Values estimated by a neural network for known or invented materials.

We ran ML-r2SCAN meta-GGA on HgGa₂S₄ (I4̄, no. 82) (at 300 K) and found that its isotopically pure lattice thermal conductivity is 2.5 W/(m K).

We ran ML-r2SCAN meta-GGA on SrZnZr₂N₄ (Cmcm, no. 63) (at 300 K) and found that its isotopically pure lattice thermal conductivity is 4 W/(m K).

When Ga₆W₈Mo₃Te₅Se₆O₁₇ (P3, no. 143) (temperature: 300) is calculated with ML-r²SCAN+rVV10, the mean lattice thermal conductivity with one isotope of each element at 300 K by the Boltzmann equation in r2SCAN is 31 W/(m K).

We ran ML-r2SCAN meta-GGA on Si₁₆C₁₅O (Pm, no. 6) and found that its mean lattice thermal conductivity with one isotope of each element at 300 K by the Boltzmann equation in r2SCAN is 181 W/(m K).